ZrMnSn2Mo2Ru in P4/mmm, #123 / ML-r2SCAN / predicted energy gap 0.00 eV
InAs1−xPx (x = 0.25)–CdSe1−xTex (x = 0.3125) heterointerface on InP(001) / ML-HSE06 + SOC (remark: this method failed a lab check) / band offset VBM(InAs0.75P0.25) − VBM(CdSe0.6875Te0.3125) 0.23 eV